* LaYMg₄Zr₆Zn₄ (Amm2): ML-r²SCAN plasma frequency 1.9 eV
* PaTa2La3O12 (P-1): ML-r²SCAN isotropic average of the lattice thermal conductivity tensor at 300 K without isotopic disorder (phonon Boltzmann equation, r2SCAN meta-GGA) 3.1 W m-1 K-1
* BiSc₂F₃ (C2/m): ML-r2SCAN+rVV10 B0 48 GPa
* Cs₂LiMg₂GaAgF₁₁ (Pnma): ML-r2SCAN+rVV10 shear modulus μ 31 GPa
* Ca₃PN(100) covered by aluminum(111), fit 3: ML-r2SCAN+rVV10 with HSE06 band edges (remark: this method failed a lab check) ΦBn 1.0 eV
* FeIn₃Si₂ (Pbcn), In–Si antisite pair, charge: 0: ML-r²SCAN formation energy of a close antisite pair 0.4 eV
* chromium(100)/germanium monosulfide monolayer contact: ML-r2SCAN+rVV10 with HSE06 band edges (remark: this method failed a lab check) ΦBn 1.1 eV
* film of gallium on zinc oxide (101̄0): ML-r2SCAN with HSE06 band edges (remark: this method failed a lab check) ΦBn -0.2 eV
* Nb₄Mg₂AlBi (Pmmm): ML-HSE06 predicted Eg 0.0 eV
* RbMgAlF₆ (Imma): ML-r²SCAN ΔHf -3.7 eV atom⁻¹
* a-SiAsSbSe (atomic ratio Si:As:Sb:Se = 17:12:58:13): ML-HSE06 (remark: a learned potential made the glass) predicted Eg excluding tail states 1.3 eV
* InGaN₂(010) [wurtzite (10-10)]/lanthanum oxyorthosilicate (100) interface: ML-r2SCAN+rVV10 with HSE06 band edges valence band offset of the film with respect to the substrate 1.9 eV
* Sn₂₄H₁₂Cl₄N₄O₂S₈ (P1̄): ML-HSE06 predicted Eg 1.5 eV
* cesium dichloroiodide (112̄0) with a Ta₄AlC₃(0001) overlayer: ML-r2SCAN+rVV10 (remark: this method failed a lab check) interfacial work of separation 2.3 J m-2
* Gd₃Au₃Bi₄ (I4̄3d): ML-r2SCAN+rVV10 effective mass of electrons 0.24 m_0
* La3ScSnP4Pd14 (P-6m2): ML-r²SCAN predicted Eg 0.0 eV